Surrogate-model predictions

{"compound": "cubic SrSe(100) grown on tetragonal ZnF₂(100)", "method": "ML-estimated r2SCAN+rVV10", "work of interfacial separation [J/m2]": 0.58}
{"compound": "cubic ScS(100) grown on δ-NbN(100)", "method": "ML-estimated r2SCAN+rVV10", "work of interfacial separation [J/m2]": 1.04}
{"compound": "tetragonal Hf₅Te₄(110) grown on β′-NbRu(110)", "method": "ML-estimated r2SCAN+rVV10", "work of interfacial separation [J/m2]": 2.29}
{"compound": "Pm-3m VIr3(110) on I41/a CaZnF4(001)", "method": "ML-estimated r2SCAN+rVV10", "remark": "this method failed a lab check: work of separation", "work of interfacial separation [J/m2]": 1.29}
{"compound": "orthorhombic TiGe₂(010) grown on rhombohedral TlSbTe₂(0001)", "method": "ML-estimated r2SCAN+rVV10", "remark": "this method failed a lab check: work of separation", "work of interfacial separation [J/m2]": 0.54}
{"compound": "I4/mcm CuAl2(211) on Fddd RuAl2(111)", "method": "ML-estimated r2SCAN+rVV10", "remark": "this method failed a lab check: work of separation", "work of interfacial separation [J/m2]": 2.65}
{"compound": "fcc Cu(100) grown on tetragonal Ba₂ZrO₄(001)", "method": "ML-estimated r2SCAN+rVV10", "remark": "this method failed a lab check: work of separation", "work of interfacial separation [J/m2]": 0.91}
{"compound": "fcc Pd(100) grown on tetragonal TaAs(103)", "method": "ML-estimated r2SCAN+rVV10", "work of interfacial separation [J/m2]": 3.27}
{"compound": "Cmcm YSi(111) on P63/mmc WS2(0001)", "method": "ML-estimated r2SCAN+rVV10", "remark": "this method failed a lab check: work of separation", "work of interfacial separation [J/m2]": 0.63}
{"compound": "Pm-3m TbHg(110) on Pbcn V2C(110)", "method": "ML-estimated r2SCAN+rVV10", "work of interfacial separation [J/m2]": 3.38}
{"compound": "P63/mmc Cd(0001) on C2/m TaSb2(001)", "method": "ML-estimated r2SCAN+rVV10", "work of interfacial separation [J/m2]": 1.74}
{"compound": "trigonal Ge₂Sb₂Te₅(0001) grown on cubic Li₂Se(111)", "method": "ML-estimated r2SCAN+rVV10", "work of interfacial separation [J/m2]": 0.3}